Machine-learning estimates, not calculations

Task: estimate the ML-r²SCAN+rVV10 result for the AlF₃(11−20)–Ce(001) interface (remark: this method failed a lab check: a work of adhesion's change between two substrates).
Answer: work of separation 0.93 J/m²

Q: What does ML-r²SCAN+rVV10 give for L12 NbIr₃(100) with a bcc Cr(110) overlayer?
A: The work of separation is 5.42 J/m².

Q: What does ML-r²SCAN+rVV10 give for orthorhombic YGe(001) with an oP₁₀-CrB₄(100) overlayer?
A: The work of separation is 3.69 J/m².

Task: estimate the ML-r²SCAN+rVV10 result for Pm-3m LaPb3(100) on P63/mmc V2AlC(0001).
Answer: work of separation 2.91 J/m²

Q: What does ML-r²SCAN+rVV10 give for tetragonal TaO₂(100) with a hexagonal WN(10-10) overlayer?
A: The work of separation is 1.99 J/m².

Q: What does ML-r²SCAN+rVV10 give for orthorhombic SrCaSn(100) with a SiO₂(001) (P4₁2₁2) overlayer?
A: The work of separation is 2.48 J/m².

Q: What does ML-r²SCAN+rVV10 give for Pm-3m TbHg(111) on P63/mmc K3As(0001) (remark: this method failed a lab check: work of separation)?
A: The work of separation is 1.02 J/m².

Q: What does ML-r²SCAN+rVV10 give for Fm-3m AcH2(111) on P63/mmc Tl(10-10)?
A: The work of separation is 0.92 J/m².

Q: What does ML-r²SCAN+rVV10 give for orthorhombic Sr₂Sn(001) with a hexagonal Ti(10-11) overlayer (remark: this method failed a lab check: work of separation)?
A: The work of separation is 1.74 J/m².

Q: What does ML-r²SCAN+rVV10 give for hexagonal TiSe(10-10) with a bcc Nb(110) overlayer?
A: The work of separation is 2.63 J/m².

Q: What does ML-r²SCAN+rVV10 give for tetragonal Na₂HgO₂(001) with a trigonal Ag₂F(01-11) overlayer (remark: this method failed a lab check: work of separation)?
A: The work of separation is 0.47 J/m².

Task: estimate the ML-r²SCAN+rVV10 result for cubic ScSb(100) with a cubic CoGa(111) overlayer.
Answer: work of separation 2.36 J/m²

Q: What does ML-r²SCAN+rVV10 give for rock-salt TbAs(100) with a cubic TiN(100) overlayer?
A: The work of separation is 1.08 J/m².

Q: What does ML-r²SCAN+rVV10 give for tetragonal Bi₂O₂Se(101) with an ε-GaSe(0001) overlayer?
A: The work of separation is 0.28 J/m².

Task: estimate the ML-r²SCAN+rVV10 result for cubic Rb₂PtCl₆(111) with an orthorhombic SrH₂(100) overlayer.
Answer: work of separation 0.55 J/m²

Q: What does ML-r²SCAN+rVV10 give for orthorhombic Sc₂Te₃(001) with an orthorhombic CaZrO₃(100) overlayer?
A: The work of separation is 1.43 J/m².

Q: What does ML-r²SCAN+rVV10 give for fcc Rh(110) with a tetragonal Ti₃Ge(110) overlayer?
A: The work of separation is 5.17 J/m².

Q: What does ML-r²SCAN+rVV10 give for hexagonal YCu₅(0001) with a B₂₇-TiB(001) overlayer?
A: The work of separation is 3.65 J/m².

Task: estimate the ML-r²SCAN+rVV10 result for rhombohedral CaSnF₆(01-12) with a 4H SiC(0001)A overlayer.
Answer: work of separation 2.01 J/m²

Q: What does ML-r²SCAN+rVV10 give for cubic Co₂MnGa(110) with a fcc Ag(100) overlayer?
A: The work of separation is 2.61 J/m².

Q: What does ML-r²SCAN+rVV10 give for Pmn21 Ag3AsS4(010) on P41212 TeO2(110)?
A: The work of separation is 0.38 J/m².

Task: estimate the ML-r²SCAN+rVV10 result for hexagonal CdSe(10-10) with a rutile IrO₂(101) overlayer (remark: this method failed a lab check: work of separation).
Answer: work of separation 0.9 J/m²

Q: What does ML-r²SCAN+rVV10 give for A15 Nb₃Te(111) with a cubic AuZn(111) overlayer?
A: The work of separation is 3.69 J/m².

Task: estimate the ML-r²SCAN+rVV10 result for tetragonal TiAlN₂(001) [rock salt (100)] with a tetragonal Ni₃P(110) overlayer.
Answer: work of separation 3.06 J/m²

Q: What does ML-r²SCAN+rVV10 give for the RhSi(001)–Cu₃Au(111) interface (remark: this method has passed no lab check, and failed one on pairs that react)?
A: The work of separation is 2.71 J/m².

Task: estimate the ML-r²SCAN+rVV10 result for hexagonal ZnO(0001)A with an orthorhombic TiSi(001) overlayer (remark: this method failed a lab check: work of separation).
Answer: work of separation 2.41 J/m²

Q: What does ML-r²SCAN+rVV10 give for tetragonal BiOF(001) with an orthorhombic GeAsSe(001) overlayer?
A: The work of separation is 0.31 J/m².

Q: What does ML-r²SCAN+rVV10 give for P21/c As2Se3(010) on Fm-3m KI(110)?
A: The work of separation is 0.23 J/m².

Task: estimate the ML-r²SCAN+rVV10 result for tetragonal Sr₄As₂O(001) with a monoclinic Ta₂Te₃(20-1) overlayer (remark: this method failed a lab check: work of separation).
Answer: work of separation 0.63 J/m²

Task: estimate the ML-r²SCAN+rVV10 result for rock-salt MgO(100) with a cubic CoSi₂(110) overlayer (remark: this method failed a lab check: work of separation).
Answer: work of separation 0.63 J/m²

Task: estimate the ML-r²SCAN+rVV10 result for CaCu5-type ThIr₅(11-21) with a cubic TiW(111) [bcc (111)] overlayer.
Answer: work of separation 5.24 J/m²

Q: What does ML-r²SCAN+rVV10 give for I4/mmm WSi2(110) on I-42m Ag2ZnSnS4(001) (remark: this method failed a lab check: work of separation)?
A: The work of separation is 1.27 J/m².